Learned estimates of DFT results for materials that may not exist.

With ML-DFT (r2SCAN), we obtain for C18N5Si77 glass (density 2.417 g/cm³) (remark: a learned potential made the glass) a low-frequency dielectric constant of 17.3. Calculations on the (170) surface of NaIrPb2 [Cmcm] with ML-DFT (r2SCAN) yield an electron work function of 3.27 eV. Calculations on Si_V in aluminum vanadate (AlVO4) [No. 63] with ML-r2SCAN with HSE06 band edges (remark: further charges may be stable) yield an ε(0/-) − Ev of 1.83 eV. With ML-DFT (r2SCAN), we obtain for Ge49Te34Se17 glass (at.%) (remark: a learned potential made the glass) a low-frequency dielectric constant of 28.5. Calculations on neutral Va_Te in Sr12Ca4BiAs3Te10 [No. 160] (Te-rich conditions) with ML-r2SCAN+rVV10 yield a formation energy E_f of 4.66 eV. With ML-r2SCAN+rVV10, we obtain for P-3m1 HfSe2(0001) on P2/c InNbO4(010) (remark: this method failed a lab check) a separation work of 0.38 J m⁻². Calculations on Ge10Sb66Se14S10 glass (at.%) with ML-r2SCAN+rVV10 (remark: a learned potential made the glass) yield an elastic modulus of 29.8 GPa. Calculations on VTc2Rh [Fm-3m] with ML-r2SCAN+rVV10 yield a formation energy per atom of -0.15 eV/atom. With ML-DFT (r2SCAN), we obtain for W3Ca on amorphous SiO2 (remark: a learned potential made the glass) an ideal work of separation with unrelaxed surfaces of 2.26 J m⁻². With ML-r2SCAN+rVV10, we obtain for Sr(001) on top of SiO2(0001) (quartz structure) (remark: this method failed a lab check) an ideal work of separation (W_sep) of 0.23 J m⁻². Calculations on the Ga0.8125In0.1875P/Al0.625Ga0.375As0.625Sb0.375 heterojunction, strained to InP (110) with ML-HSE06+SOC (remark: this method failed a lab check) yield a band offset CBM(Al0.625Ga0.375As0.625Sb0.375) − CBM(In0.1875Ga0.8125P) of 0.66 eV. With ML-hybrid DFT (HSE06), we obtain for Sn_Mg in MgHgCd2Se4 [No. 121] (remark: further charges may be stable) an ε(+/0) − Ev of 1.38 eV. With ML-r2SCAN+rVV10 with HSE06 band edges, we obtain for Pnma SnS(100) on P2/c GdTaO4(010) (remark: 4f levels left out) a band offset VBM(SnS) − VBM(GdTaO4) of 3.69 eV. Calculations on neutral Va_Co in Nb6Co7 [No. 166] (Co-rich conditions) with ML-DFT (r2SCAN) yield a formation energy E_f of 2.23 eV. With ML-r2SCAN with HSE06 band edges, we obtain for VPt2 on InAlP2(110) (remark: this method failed a lab check) a Schottky barrier to the conduction band of 1.11 eV. With ML-r2SCAN+rVV10 with HSE06 band edges, we obtain for single-layer WSSe (Se side down)/Tl(0001) (remark: this method failed a lab check) a Schottky barrier to the conduction band of 0.53 eV. Calculations on a-Sc0.7N0.3O1.8 in contact with InAs with ML-r2SCAN with hybrid band edges (remark: a learned potential made the glass; this method failed a lab check) yield an electron injection barrier of 3.00 eV. With ML-r2SCAN+U, we obtain for neutral Va_O in Ni2O(SO4) [No. 141] (O-rich conditions) a formation energy E_f of 3.02 eV. Calculations on Y(0001) on top of Ti-terminated Ti2AlN(0001) (211 MAX type) with ML-r2SCAN+rVV10 (remark: this method failed a lab check) yield an ideal work of separation (W_sep) of 3.23 J m⁻². With an ML model of a dielectric-dependent hybrid+SOC, we obtain for the Ba0.5Pb0.5Hf0.25Ge0.75O3/CaHfO3 heterojunction, strained to SrHf0.5Ti0.5O3 (001) (remark: this method failed a lab check) a band offset VBM(Ba0.5Pb0.5Hf0.25Ge0.75O3) − VBM(CaHfO3) of 0.77 eV. With ML-DFT (r2SCAN), we obtain for amorphous Zr55Cu45 (remark: a learned potential made the glass) a formation energy of -0.03 eV/atom. With ML-r2SCAN with HSE06 band edges, we obtain for a ZrRh3 contact on β-Ga2O3(010) (remark: this method failed a lab check) a Schottky barrier to the conduction band of 0.40 eV. Calculations on a-Si0.8Ti0.2O2 in contact with single-layer WS2 with ML-r2SCAN with hybrid band edges (remark: a learned potential made the glass; this method failed a lab check) yield an electron injection barrier of 1.45 eV. With ML-DFT (r2SCAN), we obtain for amorphous Ti54Ca37Ni9 (remark: a learned potential made the glass) a formation energy of 0.20 eV/atom.